Machine-learning estimates, not calculations

With surrogate r2SCAN+rVV10, we obtain for YNiSb (110) (F-43m) with a BaCeO₃ (001) (Pnma) overlayer a work of separation W_sep of 2.03 J/m^2.
With surrogate r2SCAN+rVV10, we obtain for VFeSb (110) (F-43m) with a Co (100) (Fm-3m) overlayer (remark: this method failed a lab check: work of separation) a work of separation W_sep of 3.55 J/m^2.
Calculations on CaP (10-10) (P-62m) with a ScS (100) (Fm-3m) overlayer with surrogate r2SCAN+rVV10 (remark: this method failed a lab check: work of separation) yield a work of separation W_sep of 1.13 J/m^2.
With surrogate r2SCAN+rVV10, we obtain for Cr₂AlC (10-10) (P6₃/mmc) with a Sr (0001) (P6₃/mmc) overlayer a work of separation W_sep of 1.58 J/m^2.